Machine-learning estimates, not calculations

crystal, symmetry, case, theory, result
4H-SiC, -, one Li atom in an interstitial position and a single N interstitial side by side, ML-HSE06, pair binding energy (Li_i(+1) + N_i(0) → Li_i–N_i(+1)) 0.97 eV
wurtzite GaN, -, substitutional I on the N site directly beside one H atom in an interstitial position, ML-estimated HSE06, energy gain upon I_N(+2) + H_i(+1) → I_N–H_i(+3) -0.76 eV
polar orthorhombic HfO2, -, nearest-neighbour pair of a single W atom replacing Hf and the Be-on-Hf substitution, ML-estimated HSE06, binding energy of the pair in charge state +3 0.35 eV
alpha-quartz SiO2, -, Lu-on-Si substitution immediately neighbouring a single P atom replacing Si, surrogate HSE06, binding energy associated with Lu_Si(-1) + P_Si(+1) → Lu_Si–P_Si(0) 1.57 eV
β-Si3N4, P63/m, single Si vacancy directly beside Ag substituting for Si, estimated HSE06, binding energy with pair and constituents neutral 2.45 eV
zinc-blende GaAs, -, single Ge atom replacing Ga in the first coordination shell of Se at a site normally held by As, estimated HSE06, "energy lowering upon pairing, Ge_Ga(+1) + Se_As(+1) + 2 e⁻ → Ge_Ga–Se_As(0) 0.07 eV"
HfZrO4, Pc, "complex of a F_O substitution and a K_i interstitial, an ordered alloy", estimated HSE06, binding energy of the pair in charge state 0 0.59 eV
wurtzite AlN, P63mc, nearest-neighbor pair of substitutional S on the N sublattice and I replacing a N atom, ML-HSE06, complex binding energy with E_F at the valence band's top -0.85 eV
silicon, -, nearest-neighbor pair of B on the Si site and As at a Si site, surrogate HSE06, "complex binding energy, As_Si(+1) + B_Si(-1) → As_Si–B_Si(0) 0.37 eV"
monoclinic ZrO2, -, Na substituting for Zr adjacent to Sr substituting for Zr, surrogate HSE06, binding energy of the -1 complex 1.36 eV
cubic BN, -, nearest-neighbor pair of an O atom occupying a N site and a Ca_B substitution, ML-predicted HSE06, binding energy in the neutral charge state 6.78 eV
bulk 2H-WSe2, -, single O atom replacing Se adjacent to the Mn interstitial, estimated HSE06, binding energy (Fermi level at the conduction band's bottom) 0.16 eV